* WS2 (space group R3m), Se on S's site, in the growth that favours it most: ML-r2SCAN+rVV10 with HSE06 band edges (remark: further charges may be stable) energy of defect formation with the Fermi level at the gap centre 0.0 eV
* GeMg6O8 (space group #225), point defect Al_Mg, in the growth that favours it most: ML-r2SCAN with HSE06 band edges (remark: further charges may be stable) energy of defect formation with the Fermi level at the gap centre 0.2 eV
* LuBi3O6 (space group R-3), interstitial H, in the growth that favours it most: ML-r2SCAN with HSE06 band edges (remark: further charges may be stable) energy of defect formation with the Fermi level at the gap centre 0.3 eV
* Cl6Cs2TlY (space group #225), point defect V_Cl, in the growth that favours it most: ML-r2SCAN+rVV10 with HSE06 band edges (remark: further charges may be stable) energy of defect formation with the Fermi level at the gap centre 1.2 eV